# Properties predicted by machine learning for real and hypothetical materials

Calculations on the (102) surface of HfGe2 in Pnma with ML-r²SCAN yield a DFT-r2SCAN adsorption energy of atomic oxygen of -1.53 eV.
Calculations on a (310)-oriented surface of Mn₂WO₄ in Fd3̄m with ML-r²SCAN yield a DFT-r2SCAN adsorption energy of atomic fluorine of -1.94 eV.
With ML-r²SCAN, we obtain for the (11-20) surface of InGaAsP in R3m a ΔE_CO* (r2SCAN) of -0.47 eV.
Calculations on a (011)-oriented surface of CaCoSn in Pnma with ML-BEEF-vdW, on RPBE's structures yield an adsorption energy ΔE_N calculated with the BEEF-vdW functional of -0.26 eV.